Estimates only: a machine-learned model predicted what each named method would give, and no value below is a calculation or measurement. Some random noise has been added.

System: a complex of F occupying one O site and substitutional N on the O site at nearest-neighbour separation in anatase TiO2; functional: ML-predicted HSE06; defect-pair binding energy (all species neutral, positive for attraction): 2.6 eV.
For one Sc atom in an interstitial position at the Ge(111) face beneath a layer of ZrSi2 (remark: an idealized interface), we find the ML-predicted r2SCAN segregation energy (minimum dopant energy over interface sites minus its energy within the semiconductor) to be -2.5 eV.
Result for the LaGe/Si(110) heterointerface hosting a single F interstitial (remark: an idealized interface), ML-predicted r2SCAN level, interfacial segregation energy (energy at the preferred interface site, taking the semiconductor interior as zero): -3.0 eV.
Density functional theory with ML-predicted r2SCAN puts the interfacial segregation energy (energy at the preferred interface site, taking the semiconductor interior as zero) for the Er3Si5/Ge(001) heterointerface hosting Se on the Ge sublattice (remark: an idealized interface) at about -3.11 eV.
Evaluating the interfacial work of separation (both surfaces relaxed, impurity retained by the one that binds it more strongly) for Pt(001) deposited over 7.4 atoms of S per square nanometre on scheelite-type SrMoO4(112) (remark: this method failed a lab check: a work of adhesion's change between two substrates) with ML-predicted r2SCAN+rVV10 gives about 0.4 J/m².
[ML-predicted r2SCAN+rVV10] The impurity-modified work of separation for a film of In(101) on Si2N2O(010) (sinoite structure) with a sheet density of 5.8e14 C atoms per cm² at the interface (remark: this method failed its lab check) is 0.6 J/m².
Using ML-predicted HSE06, we find that the binding energy of the added interstitial for a single Te3V defect in Ge (Fd-3m) after capturing the S_i defect (remark: all defects neutral) is 1.0 eV.
The short answer is that the ML-predicted HSE06 binding energy (cost of moving the two defects far apart, all species neutral) for the nearest-neighbour pair of substitutional Re on the Si site and H at a site normally held by Ge in SiGe (F-43m) is 2.5 eV.
For the interface between Ag(001) and SrMoO3(110) (cubic perovskite structure) containing 5.3 atoms of B per square nanometre (remark: this method has passed no lab check, and failed one on pairs that react), the work of separation (relaxed, with the impurity staying on whichever surface gives the lower energy) expected from ML-predicted r2SCAN+rVV10 is 1.4 J/m2.
In the case of the nearest-neighbour configuration of the S_As substitutional defect and the P_Al substitutional defect in zinc-blende AlAs, the pair binding energy (energy of the isolated neutral defects minus that of the neutral pair) from ML-predicted HSE06 is about 1.0 eV.
Estimated pairing energy (isolated neutral defects minus neutral pair, positive if bound) for a single Mo atom replacing Ge and the O vacancy side by side in quartz-type GeO2 (ML-predicted HSE06): 2.1 eV.
Going by ML-predicted HSE06, the pair binding energy for a pair of adjacent defects in SiGe, ordered as zinc blende (the real alloy is random) comprising Ba on the Si sublattice and substitutional Ru on the Ge site (remark: all defects neutral) should be 2.1 eV.
We report the ML-predicted r2SCAN best-site segregation energy (interface minus semiconductor interior) for Mo at an interstitial site at the Si(111) face beneath a layer of WP2 (relaxed from COD 1537273) (remark: an idealized interface) as -2.8 eV.
Entry for Ir(111) in contact with CeO2(111) (fluorite structure) across an interface containing an amount of F equivalent to 0.62 ML (remark: this method failed a lab check: a work of adhesion's change between two substrates): ML-predicted r2SCAN+rVV10 work of separation (relaxed, with the impurity staying on whichever surface gives the lower energy) = 2.0 J/m2.
Here the segregation energy per atom (most stable interface position minus a position inside the semiconductor) for interstitial Zr at the interface of Si(001) with an overlayer of Ca5Ge3 (remark: an idealized interface) is given by ML-predicted r2SCAN as about -1.6 eV.
At the ML-predicted HSE06 level, the defect binding energy (pair and separate parts all uncharged, positive means bound) for the Cl interstitial and an extra vanadium atom between lattice sites in adjacent positions in the InP (F-43m) lattice is 1.4 eV.
The ML-predicted HSE06 result for the pair binding strength (energy by which the neutral pair lies below its separate neutral constituents) of interstitial Ni next to interstitial Cu in Si is 0.4 eV.
